At the ML-HSE06+SOC level, InxGa1−xAs (x = 0.125)/In0.1875Al0.8125As0.75Sb0.25 on a (110) ZnS substrate (remark: this method failed a lab check) shows an electron barrier from the first layer into the second of -0.3 eV.